Estimated by a model fitted to DFT

| Crystal | Symmetry | Case | Method | Remark | Result |
|---|---|---|---|---|---|
| alpha-quartz SiO2 | P3221 | Al on Si's site next to a vacancy of Si | ML-estimated HSE06 | shallow levels aren't counted | (0/+) CTL above the VBM 0.8 eV |
| baddeleyite-type hafnium dioxide | - | strontium–chromium defect pair (Sr$_{Hf}$–Cr$_{i}$) | ML-estimated HSE06 | shallow levels aren't counted | (2+/3+) CTL above the VBM 0.22 eV |
| cubic indium sesquioxide | - | scandium–zirconium defect pair (Sc$_{In}$–Zr$_{In}$) | ML-HSE06 | shallow levels aren't counted | (+/2+) CTL above the VBM 0.1 eV |
| zinc-blende gallium antimonide | F$\bar{4}$3m | hafnium–manganese defect pair (Hf$_{Ga}$–Mn$_{i}$) | ML-predicted HSE06 | shallow levels aren't counted | (+/2+) CTL above the VBM 0.26 eV |